Machine-learning estimates, not calculations

1. V6Si5(010) [Ibam]/SmRh(100) [Pm-3m]: surrogate r2SCAN+rVV10 separation work 4.6 J m⁻²
2. CsBr(110) [Pm-3m]/SrZrO3(110) [Pm-3m]: surrogate r2SCAN+rVV10 separation work 0.8 J m⁻²
3. Cmcm Pd3S(110) on I-42d AgGaSe2(101): surrogate r2SCAN+rVV10 (remark: this method failed a lab check: work of separation) separation work 1.5 J m⁻²
4. Na(110) on Y2SiO5(−111) (X2 oxyorthosilicate structure): surrogate r2SCAN+rVV10 (remark: this method failed a lab check: a work of adhesion's change between two substrates) ideal work of separation (W_sep) 0.8 J m⁻²
5. ScS(100) [Fm-3m]/BN(110) [F-43m]: surrogate r2SCAN+rVV10 (remark: this method failed a lab check: work of separation) separation work 1.5 J m⁻²
6. P63/mmc AlTi4N3(0001) on P4/nmm BiOF(001): surrogate r2SCAN+rVV10 (remark: this method failed a lab check: work of separation) separation work 2.4 J m⁻²
7. P213 RhSi(110) on Fm-3m K2Se(111): surrogate r2SCAN+rVV10 (remark: this method failed a lab check: work of separation) separation work 0.6 J m⁻²
8. Mg(0001) [P63/mmc]/SmRh(111) [Pm-3m]: surrogate r2SCAN+rVV10 separation work 2.2 J m⁻²
9. Tc(0001) [P63/mmc]/ZrTe3(001) [P21/m]: surrogate r2SCAN+rVV10 separation work 1.8 J m⁻²
10. LaH2(111) [Fm-3m]/Ba2ZnN2(101) [I4/mmm]: surrogate r2SCAN+rVV10 (remark: this method failed a lab check: work of separation) separation work 1 J m⁻²
11. Ni3Ge(111) [Pm-3m]/Ag(100) [Fm-3m]: surrogate r2SCAN+rVV10 separation work 2.5 J m⁻²
12. CoAl(110) on WSi2(001) (molybdenum disilicide structure): surrogate r2SCAN+rVV10 (remark: this method has passed no lab check, and failed one on pairs that react) ideal work of separation (W_sep) 3.8 J m⁻²
13. Pt3Sn(111)/fluorite-structured NiSi2(110) stack: surrogate r2SCAN+rVV10 (remark: this method has passed no lab check, and failed one on pairs that react) ideal work of separation (W_sep) 2.9 J m⁻²
14. ScTe(10-11) [P63/mmc]/NbN(10-12) [P-6m2]: surrogate r2SCAN+rVV10 separation work 2.4 J m⁻²
15. HfTe3(001) [P21/m]/OsP2(010) [Pnnm]: surrogate r2SCAN+rVV10 (remark: this method failed a lab check: work of separation) separation work 0.7 J m⁻²
16. SrGa4(112) [I4/mmm]/CoSn(0001) [P6/mmm]: surrogate r2SCAN+rVV10 separation work 2.5 J m⁻²
17. P63/mmc Hf(0001) on Fm-3m Au(110): surrogate r2SCAN+rVV10 separation work 4.1 J m⁻²
18. NbP(001) [I41md]/LaTe(100) [Fm-3m]: surrogate r2SCAN+rVV10 separation work 2.3 J m⁻²
19. Pd4S(001) [P-421c]/HoHg(100) [Pm-3m]: surrogate r2SCAN+rVV10 separation work 4.4 J m⁻²
20. CdSe(0001)A [P63mc]/Li3P(10-10) [P63/mmc]: surrogate r2SCAN+rVV10 separation work 1.2 J m⁻²
21. NiPS3(001) [C2/m]/AlInP2(100) [P-4m2] [zincblende (110)]: surrogate r2SCAN+rVV10 separation work 0.3 J m⁻²
22. CoPt(001) [P4/mmm]/YGe3(010) [Cmcm]: surrogate r2SCAN+rVV10 separation work 4 J m⁻²
23. Pb(111)/calcium hexaboride-structured YB6(111) stack: surrogate r2SCAN+rVV10 (remark: this method has passed no lab check, and failed one on pairs that react) ideal work of separation (W_sep) 0.7 J m⁻²
24. YGa2(11-20) [P6/mmm]/Cu2GeTe3(010) [Imm2]: surrogate r2SCAN+rVV10 separation work 1.4 J m⁻²